{"formula": "Be2AgBSe4", "sg": "I-42m", "xc": "ML-G0W0 with spin-orbit coupling", "predicted band gap [eV]": 3.38}
{"formula": "Ti2O7S", "sg": "Ibam", "xc": "ML-r2SCAN+rVV10", "mean electron mass [m_e]": 2.25}
{"formula": "amorphous silicon boron oxynitride (B/(Si+B) = 0.04, N/(N+O) = 0.45)", "xc": "ML-r²SCAN", "remark": "a learned potential made the glass", "static dielectric constant": 5.76}
{"formula": "amorphous 77.2SiO2·21.3MgO·1.5Y2O3", "xc": "ML-HSE06", "remark": "a learned potential made the glass", "predicted gap with tail states [eV]": 5.68}
{"formula": "SnCoCdO4", "sg": "Imma", "xc": "ML-r2SCAN+U and HSE06", "static permittivity": 9.7}
{"formula": "amorphous Ge37Si25Te34Se4", "xc": "ML-r2SCAN+rVV10", "remark": "a learned potential made the glass", "density [g/cm³]": 4.73}
{"formula": "MgCN2(001) surface", "sg": "P21/c", "xc": "ML-r2SCAN+rVV10", "surface energy [J/m2]": 0.72}
{"formula": "Cs2Cu2ZrS4", "sg": "P-1", "xc": "ML-HSE06", "predicted band gap [eV]": 2.59}
{"formula": "TaC(001) (rock salt structure)–CoAl(110) interface", "xc": "ML-r2SCAN+rVV10", "remark": "this method failed a lab check", "work of separation [J/m²]": 2.77}
{"formula": "LaAlO3(11−20) (rhombohedral perovskite structure)–Bi(0001) interface", "xc": "ML-r2SCAN+rVV10 with HSE06 band edges", "electron barrier [eV]": 1.85}
{"formula": "Ni3Sb4P4H10O2S8(010) surface", "sg": "P-1", "case": "from the bulk band edges", "xc": "ML-r2SCAN+rVV10", "ionization energy [eV]": 5.15}
{"formula": "Hf4PtN3", "sg": "Cmcm", "xc": "ML-r²SCAN", "shear modulus [GPa]": 120}